crystal  space group  theory  opaque-surface solar absorptance α_sol [%]
orthorhombic Sr4Ge2Bi3PdS11  Pnc2, #30  ML-r2SCAN+rVV10  71.0
tetragonal HoPt2Si2  I4/mmm, #139  ML-DFT (r2SCAN)  41.4
MgRu2Pb2  I4  ML-DFT (r2SCAN)  45.5
ZrNbInC  P-3m1  ML-DFT (r2SCAN)  46.9